Calculated results with some random noise added

- baddeleyite (zirconium dioxide), Al replacing Zr neighboring Ta replacing Zr: approximate HSE06 (remark: the host may rearrange around Al_Zr–Ta_Zr(+2)) double donor level (+1/+2) above E_v 0.42 eV
- AlAs in F-43m, Sn migration by the interstitial mechanism, zinc-blende, charge 0: approximate r2SCAN three-dimensional migration energy 0.98 eV
- wurtzite gallium nitride in P6_3mc, Ca replacing Ga neighboring interstitial H: approximate HSE06 binding energy E_b (positive means attraction) for neutral defects 4.23 eV
- ordered Hf0.5Zr0.5O2 in Pc, Mg replacing Hf neighboring Ta replacing Hf, an ordered alloy: approximate HSE06 (remark: some electrons of Mg_Hf–Ta_Hf(-5) may be the host's own; Mg_Hf–Ta_Hf(-5) may not be converged) transition level (-5/-2) above E_v 5.65 eV
- cubic boron nitride, vacancy on the N sublattice: approximate HSE06 (remark: v_N(-3) can rearrange into a lower defect; v_N(-3) has rearranged away from the named sites; v_N can rearrange into a lower defect; at or just beyond a band edge in HSE06) transition level (-3/-1) above E_v 6.38 eV
- hafnium silicate (HfSiO4) in I4_1/amd, vacancy on the Hf sublattice: approximate HSE06 transition level (-2/0) above E_v 1.77 eV
- wurtzite AlN in P63mc, S on N's site next to S on N's site: approximate HSE06 double donor level (+1/+2) below E_c 0.84 eV
- 4H-silicon carbide, Cl replacing C neighboring vanadium replacing Si: approximate HSE06 binding energy E_b (positive means attraction) for Cl_C⁺² + vanadium_Si⁰ -> (Cl_C–vanadium_Si)⁺² 2.45 eV
- MgO in Fm-3m, N on O's site next to interstitial H: approximate HSE06 donor level (0/+1) above E_v 0.47 eV
- monoclinic hafnia in P2_1/c, C replacing O neighboring Nb replacing Hf: approximate HSE06 triple acceptor level (-3/-2) above E_v 5.6 eV
- quartz (silica) in P3_221, B replacing Si neighboring B replacing Si: approximate HSE06 (remark: the host may rearrange around B_Si–B_Si(0)) binding energy E_b (positive means attraction) for Fermi energy at the valence band edge 1.84 eV
- α-aluminum oxide, Ga replacing Al neighboring Si replacing Al: approximate HSE06 binding energy E_b (positive means attraction) for Ga_Al⁰ + Si_Al⁻¹ -> (Ga_Al–Si_Al)⁻¹ 0.78 eV
- diamond cubic silicon, substitutional Pt atom neighboring interstitial F: approximate HSE06 donor level (0/+1) above E_v 0.97 eV
- LaAlO3 in R-3c, S migration by the interstitial mechanism, rhombohedral, charge -2: approximate r2SCAN three-dimensional migration energy 2.1 eV
- wurtzite zinc oxide in P6_3mc, F replacing O neighboring Ga replacing Zn: approximate HSE06 binding energy E_b (positive means attraction) for F_O⁺¹ + Ga_Zn⁺¹ -> (F_O–Ga_Zn)⁺² -0.93 eV
- zinc-blende gallium arsenide in F-43m, Si replacing Ga neighboring Sn replacing Ga: approximate HSE06 binding energy E_b (positive means attraction) for neutral defects -0.13 eV
- cubic diamond (carbon), substitutional O atom neighboring a substitutional O atom: approximate HSE06 double acceptor level (-2/-1) above E_v 4.98 eV
- beta-Si3N4 in P63/m, Mg on Si's site next to Si on N's site: approximate HSE06 double acceptor level (-2/-1) above E_v 4.33 eV
- IGZO (InGaZnO4) in P2/m, Al replacing Ga neighboring N replacing O, an ordered alloy: approximate HSE06 binding energy E_b (positive means attraction) for Al_Ga⁰ + N_O⁰ -> (Al_Ga–N_O)⁰ -0.12 eV
- beta-gallium(III) oxide, Ca replacing Ga neighboring Cl replacing O: approximate HSE06 binding energy E_b (positive means attraction) for Ca_Ga⁻¹ + Cl_O⁺¹ -> (Ca_Ga–Cl_O)⁰ 0.86 eV
- ZB indium phosphide, C replacing P neighboring O replacing P: approximate HSE06 binding energy E_b (positive means attraction) for neutral defects 1.31 eV
- zinc-blende Si0.5Ge0.5, B replacing Si neighboring interstitial H, an ordered alloy: approximate HSE06 (remark: B_Si–H_i(0) can rearrange into a lower defect; B_Si–H_i(-2) can rearrange into a lower defect; at or just beyond a band edge in HSE06) transition level (-2/0) above E_v 1.59 eV
- calcium fluoride (CaF2) in Fm-3m, O replacing F neighboring interstitial H: approximate HSE06 (remark: the host may rearrange around O_F(+2)) binding energy E_b (positive means attraction) for Fermi level at the host's own trapped hole's level -1.11 eV
- cubic Y2O3 in Ia-3, Al on Y's site next to Hf on Y's site: approximate HSE06 acceptor ionization energy (-1/0) 4.95 eV
- tetragonal tin monoxide, W_i diffusion, 3+ charge state, unpaired electrons: 1: approximate r2SCAN (remark: r2SCAN's barrier changed by +0.41 eV from the smaller supercell to the larger, so it may not be converged in the cell's size) 2D migration barrier in the (0 0 1) plane 2.75 eV